Machine-learning estimates, not calculations

According to ML-estimated HSE06, a La_Hf substitution next to Te at an O site in monoclinic HfO2 has a binding energy of the +1 complex of 1.19 eV.